Values estimated by a neural network.

compound & space group & theory & modulus of rigidity [GPa] \\
\hline
Hf2 N1 Y1 & Cmcm & ML-DFT-PBEsol & 69 \\
Ca2InRuO6 & P-6m2 & ML-DFT-r2SCAN & 62 \\